# Surrogate-model predictions for known or invented materials (not simulated directly)

When Rh8Pt3GaIn18 (space group P-3m1) is calculated with ML-r²SCAN, the reflectance (450 nm) is 49.2 %.